Crystal & Space group & Theory & Result \\
\hline
cubic ScPt2Mg(100) & Fm-3m, #225 & ML-r2SCAN & surface energy γ 1.7 J m⁻² \\
monoclinic SnGe2Se3 & P21/m, #11 & ML-r2SCAN+rVV10 & electron effective mass 0.27 m₀ \\